Output of a DFT surrogate

With ML-r2SCAN, we obtain for La3CuSnS7 [P63] (evaluated at temperature T = 300 K) a median lifetime of heat-carrying phonons of 16 ps. Calculations on ordered MgTe0.25Se0.75 [R-3m] (evaluated at temperature T = 300 K) with ML-r2SCAN yield a median lifetime of heat-carrying phonons of 5 ps. With ML-r2SCAN, we obtain for SrCaZnP2 [Cmc21] (evaluated at temperature T = 300 K) a median lifetime of heat-carrying phonons of 9 ps. With ML-r2SCAN, we obtain for LaFeN2 [P3121] (evaluated at temperature T = 300 K) a median lifetime of heat-carrying phonons of 29 ps. Calculations on FeCo3Cl2F6 [R32] (evaluated at temperature T = 300 K) with ML-r2SCAN+U+rVV10 yield a median lifetime of heat-carrying phonons of 7 ps. With ML-r2SCAN, we obtain for Zn3Cd15Ni2S20 [P21] (evaluated at temperature T = 300 K) a median lifetime of heat-carrying phonons of 49 ps. Calculations on CsRbNpO4 [I4mm] (evaluated at temperature T = 300 K) with ML-r2SCAN yield a median lifetime of heat-carrying phonons of 9 ps. With ML-r2SCAN, we obtain for Sr2Mn2OS2F2 [I4/mmm] (evaluated at temperature T = 300 K) a median lifetime of heat-carrying phonons of 1.8 ps. Calculations on Mg3Mn2TeS4 [P21/c] (evaluated at temperature T = 300 K) with ML-r2SCAN yield a median lifetime of heat-carrying phonons of 8 ps. With ML-r2SCAN+U, we obtain for ScTaO4 [Cmmm] (evaluated at temperature T = 300 K) a median lifetime of heat-carrying phonons of 8 ps. Calculations on Zr2Pt2InBi [Pnma] (evaluated at temperature T = 300 K) with ML-r2SCAN yield a median lifetime of heat-carrying phonons of 29 ps. With ML-r2SCAN+rVV10, we obtain for ordered Zn0.75Hg0.25Te [P-43m] (evaluated at temperature T = 300 K) a median lifetime of heat-carrying phonons of 30 ps. Calculations on Ho3PON4 [I4/mcm] (evaluated at temperature T = 300 K) with ML-r2SCAN yield a median lifetime of heat-carrying phonons of 9 ps. With ML-r2SCAN, we obtain for Li2Si2As2SeS [P42/m] (at 300 K) a median lifetime of heat-carrying phonons of 30 ps. Calculations on Mg3Sc2Al8Te8S10 [R-3m] (at 300 K) with ML-r2SCAN+rVV10 yield a median lifetime of heat-carrying phonons of 23 ps. Calculations on Na3Cu2AuO6 [C2/m] (at 300 K) with ML-r2SCAN+U yield a median lifetime of heat-carrying phonons of 9 ps. With ML-r2SCAN+rVV10, we obtain for Ba9Hg2Se9 [I4/mmm] (at 300 K) a median lifetime of heat-carrying phonons of 12 ps. Calculations on Na3AgCu4O8 [P2/m] (evaluated at temperature T = 300 K) with ML-r2SCAN+U yield a median lifetime of heat-carrying phonons of 6 ps. Calculations on RaB2O4 [R-3c] (evaluated at temperature T = 300 K) with ML-r2SCAN yield a median lifetime of heat-carrying phonons of 5 ps. Calculations on LiAuGa2Te4 [I-42m] (evaluated at temperature T = 300 K) with ML-r2SCAN+rVV10 yield a median lifetime of heat-carrying phonons of 6 ps. With ML-r2SCAN+rVV10, we obtain for Ca2CdAs2 [Cmc21] (evaluated at temperature T = 300 K) a median lifetime of heat-carrying phonons of 12 ps. Calculations on Ca3Mg3Te2C6 [P4/m] (evaluated at temperature T = 300 K) with ML-r2SCAN yield a median lifetime of heat-carrying phonons of 5 ps. With ML-r2SCAN, we obtain for SrFeO(BO3) [Ccc2] (evaluated at temperature T = 300 K) a median lifetime of heat-carrying phonons of 7 ps. With ML-r2SCAN+U, we obtain for Mg2Ti3O8 [P-4m2] (evaluated at temperature T = 300 K) a median lifetime of heat-carrying phonons of 8 ps.